Estimates, from a fitted model

For each compound: ML-estimated energy gap [electron volts]; ML-estimated heat conductivity [W/(m K)]; ML-estimated formation enthalpy [eV/at.]; ML-estimated melting point [K]
Cu1.43Li0.57ZnSnS4 1.68, 2.34, -0.72, 1200
BaNi0.2Co0.8O2 1.81, 1.64, -2.15, 1700
Ca0.41Mn0.59SiN2 3.25, 8.0, -1.24, 1800
orthorhombic Na2AgP (C2221) 1.20, 1.49, -0.37, 910
CsTl0.84Cl2.94Hf0.06 2.45, 0.441, -1.61, 710
GaSBr7 2.61, 0.83, -0.50, 370
Li4H2Cl4O17 8.14, 1.37, -0.73, 430
LiCd0.85Be0.15P 1.56, 3.16, -0.56, 1200
Mn0.7Cr2Co0.3O4 2.71, 6.8, -2.26, 2300
Sr3La(PO4)3 7.35, 1.97, -3.32, 1800
RbGaSe2 2.71, 1.47, -1.12, 1100
BaGa2Si3O10 5.92, 2.38, -2.96, 1700
AlSi0.8In0.2P3 1.45, 4.09, -0.44, 1300
Cl1.8F0.2O7 7.31, 1.92, -0.11, 220
MnF0.64N1.36 2.55, 6.5, -0.73, 1000
FeSe0.67S0.33 0.79, 3.86, -0.42, 1300
SiTe 0.98, 3.89, -0.15, 1000
MoRe0.005S1.995 1.83, 84, -0.99, 1600
ReAgSO7 2.85, 1.12, -1.31, 690
Cs0.64Rb0.36SnI3 1.38, 0.293, -1.00, 670
Fe1.8Co0.2O3 2.05, 8.4, -1.69, 1700
orthorhombic RbSmSiSe4 (P212121) 2.59, 0.80, -1.44, 1200
rhombohedral Na2PtSeO6 (R3) 2.41, 2.78, -1.24, 1000
CsInS4 2.65, 0.81, -0.78, 860
K0.7Rb0.3SnCl3 3.50, 0.495, -1.58, 530
KSbTe2O7 3.87, 1.70, -1.48, 1100
Ta0.5Hf0.5N0.9O1.1 2.11, 3.80, -2.45, 2100
Ga2SnGeTe0.04S5.96 2.11, 1.18, -0.65, 1000
I41/amd Bi0.7Dy0.3VO4 2.62, 2.07, -2.30, 1500
K0.05Li0.95CN 6.73, 3.13, -0.29, 410
B0.99P0.01Sb 1.44, 206, 0.14, 1500
NdCdAgAs2 0.59, 1.49, -0.72, 1400